These calculated values have been blurred a little, so none is exact

HfO$_{2}$ (space group Pca2$_{1}$, No. 29), $\mathrm{Mg_{Hf}}$–$\mathrm{Ta_{Hf}}$ pair by approximate HSE06 (remark: the host may rearrange around Mg_Hf–Ta_Hf(+2); the host may rearrange around Mg_Hf–Ta_Hf(+1); a lower state of Mg_Hf–Ta_Hf(+2) may be missing) → transition level ε(+1/+2) measured down from the CBM 5.61 eV
HfZrO$_{4}$ (space group Pc, No. 7), $\mathrm{N_{O}}$–$\mathrm{Sc_{Hf}}$ pair, compositionally ordered alloy by approximate HSE06 → pairing energy (positive if bound) for $\mathrm{N_{O}}^{••••}$ + $\mathrm{Sc_{Hf}}$′ → ($\mathrm{N_{O}}$-$\mathrm{Sc_{Hf}}$)$^{•••}$ 1.64 eV
α-Al$_{2}$O$_{3}$, $\mathrm{Ca_{Al}}$–$\mathrm{Ti_{Al}}$ pair by approximate HSE06 → pairing energy (positive if bound) for $\mathrm{Ca_{Al}}^{×}$ + $\mathrm{Ti_{Al}}^{•}$ → ($\mathrm{Ca_{Al}}$-$\mathrm{Ti_{Al}}$)$^{•}$ 0.01 eV
4H-SiC, $\mathrm{F_{C}}$–$\mathrm{P_{C}}$ pair by approximate HSE06 → pairing energy (positive if bound) for $\mathrm{F_{C}}^{×}$ + $\mathrm{P_{C}}^{•}$ → ($\mathrm{F_{C}}$-$\mathrm{P_{C}}$)$^{•}$ 1.67 eV
diamond-cubic Ge (space group Fd$\bar{3}$m, No. 227), $\mathrm{Sn_{i}}$ migration, q=0 by approximate r2SCAN (remark: The lowest form's or the saddle's largest moves, in the smaller cell and then in HSE06, add up to over 0.8 Å, so HSE06's value is less sure) → 3D migration barrier 1.04 eV
monoclinic ZrO2 (space group P21/c), Mg on Zr's site next to Y on Zr's site by approximate HSE06 → pairing energy (positive if bound) for $\mathrm{Mg_{Zr}}$′′ + $\mathrm{Y_{Zr}}$′ → ($\mathrm{Mg_{Zr}}$-$\mathrm{Y_{Zr}}$)′′′ -0.37 eV
2H-AlN, $\mathrm{Hf_{Al}}$–$\mathrm{Zr_{Al}}$ pair by approximate HSE06 → transition level ε(-1/0) measured from the VBM 5.07 eV
diamond cubic Si, $\mathrm{S_{Si}}$–$\mathrm{Si_{i}}$ pair by approximate HSE06 (remark: S_Si–Si_i(0) has rearranged away from the named sites) → pairing energy (positive if bound) for $\mathrm{S_{Si}}^{×}$ + $\mathrm{Si_{i}}^{×}$ → ($\mathrm{S_{Si}}$-$\mathrm{Si_{i}}$)$^{×}$ 3.93 eV
wurtzite GaN, $\mathrm{Be_{Ga}}$–$\mathrm{Fe_{Ga}}$ pair by approximate HSE06 → pairing energy (positive if bound) for $\mathrm{Be_{Ga}}^{×}$ + $\mathrm{Fe_{Ga}}^{×}$ + h⁺ → ($\mathrm{Be_{Ga}}$-$\mathrm{Fe_{Ga}}$)$^{•}$ 0.15 eV
rutile GeO2 (space group P42/mnm), F on O's site next to a vacancy of Ge by approximate HSE06 (remark: the host may rearrange around F_O–v_Ge(0); F_O–v_Ge can rearrange into a lower defect; the host may rearrange around v_Ge(-1); v_Ge can rearrange into a lower defect) → pairing energy (positive if bound) for $\mathrm{F_{O}}^{•}$ + $\mathrm{V_{Ge}}$′ → ($\mathrm{F_{O}}$-$\mathrm{V_{Ge}}$)$^{×}$ 1.4 eV